Surrogate-model predictions

wurtzite GaN (P63mc), nearest-neighbor pair of substitutional O on the N sublattice and Mo at a Ga site
functional: surrogate HSE06
complex binding energy with E_F at mid-gap: -0.46 eV

tetragonal SrTiO3, Li substituting for Sr paired with Sr in place of one O atom
functional: ML-HSE06
remark: shallow levels aren't counted
position of the +3/+1 level above the VBM: 2.31 eV

alpha-quartz SiO2, Cu on Si's site next to interstitial F
functional: estimated HSE06
equilibrium binding energy at the valence band's top: 0.99 eV

hafnon, HfSiO4, vacancy of Si next to interstitial K
functional: ML-estimated HSE06
binding energy of the 0 complex: 2.99 eV

zircon, ZrSiO4, F at a site normally held by O next to a single Sc atom replacing Si
functional: ML-HSE06
remark: shallow levels aren't counted
+2/+1 thermodynamic level (from VBM): 0.01 eV

rhombohedral LaAlO3, W occupying one La site in the first coordination shell of In on the La sublattice
functional: estimated HSE06
association energy for In_La(0) + W_La(-2) → In_La–W_La(-2): 0.23 eV

zinc-blende AlAs, Zn substituting for Al and Hf at a site normally held by Al side by side
functional: ML-estimated HSE06
pair binding energy (Hf_Al(+1) + Zn_Al(-1) → Hf_Al–Zn_Al(0)): 0.39 eV

SiGe, ordered as zinc blende (the real alloy is random), Fe_i interstitial beside a F atom occupying a Si site
functional: ML-HSE06
remark: shallow levels aren't counted
transition level above valence band (+2/+1): 0.15 eV

zinc-blende CdTe, +2 state of the Nb interstitial
functional: ML-r2SCAN
hopping barrier for long-range diffusion: 1.1 eV

HfO2 (Pca21), Mg_Hf-O_i pair
functional: ML-predicted HSE06
binding energy for Mg_Hf(-2) + O_i(0) → Mg_Hf–O_i(-2): 0.54 eV

Hf0.5Zr0.5O2 in hafnia's polar orthorhombic form, with Hf and Zr in alternate (001) planes, complex of substitutional Sr on the Hf site and Cu at a site normally held by Zr at nearest-neighbour separation
functional: estimated HSE06
fixed-charge binding energy (q = -3): 0.46 eV

zinc-blende GaAs, Mg_Ga-Mg_Ga complex
functional: surrogate HSE06
complex binding energy for total charge -2: -0.32 eV